# Learned estimates of DFT results for possibly hypothetical materials (not simulated directly)

Formula	Space group	Theory	Result
Ba2Hg2B6O13	P-1, triclinic	ML-r²SCAN	mean electron mass 0.94 electron masses
NaInTeS	Cc	ML-r²SCAN+rVV10	energy of formation -0.88 eV per atom